Surrogate-model predictions

At the ML-predicted r2SCAN+rVV10 level, AlAs(110) with a Fe$_{3}$C(010) overlayer (remark: this method failed a lab check: work of separation) shows a work of separation per unit area of 2.16 J m-2.
At the ML-predicted r2SCAN+rVV10 level, Al$_{3}$Sc(111) on Ta$_{2}$B(101) (remark: this method has passed no lab check, and failed one on pairs that react) shows an interface separation energy of 3.73 J m-2.
According to ML-predicted r2SCAN+rVV10, P4/mmm CuAu(110) on C2/m CuAl(10-1) has a work of separation per unit area of 2.9 J m-2.
At the ML-predicted r2SCAN+rVV10 level, CuAu(101) on Li-terminated LiAlO$_{2}$(101) (remark: this method failed a lab check: a work of adhesion's change between two substrates) shows an interface separation energy of 0.55 J m-2.
At the ML-predicted r2SCAN+rVV10 level, P63/mmc Re(10-10) on Pa-3 PtP2(110) (remark: this method failed a lab check: work of separation) shows a work of separation per unit area of 3.39 J m-2.
At the ML-predicted r2SCAN+rVV10 level, YB$_{6}$(111) with a DyH$_{2}$(111) overlayer shows a work of separation per unit area of 1.7 J m-2.
At the ML-predicted r2SCAN+rVV10 level, P63/mmc GaSe(0001) on Fm-3m SrCl2(111) shows a work of separation per unit area of 0.18 J m-2.
According to ML-predicted r2SCAN+rVV10, YTaO$_{4}$(001) with a CaMnO$_{3}$(010) overlayer has a work of separation per unit area of 2.15 J m-2.
At the ML-predicted r2SCAN+rVV10 level, F-43m GaSb(110) on R-3m Ba2PCl(10-14) shows a work of separation per unit area of 0.59 J m-2.
According to ML-predicted r2SCAN+rVV10, CuAlS$_{2}$(110) with a Rh(110) overlayer (remark: this method failed a lab check: work of separation) has a work of separation per unit area of 2.35 J m-2.
According to ML-predicted r2SCAN+rVV10, I4/m Ti5Te4(110) on P6/mmm TiB2(10-11) has a work of separation per unit area of 1.55 J m-2.
At the ML-predicted r2SCAN+rVV10 level, InGaAs$_{2}$(100) [zincblende (110)] with a LaYO$_{3}$(001) overlayer shows a work of separation per unit area of 1.19 J m-2.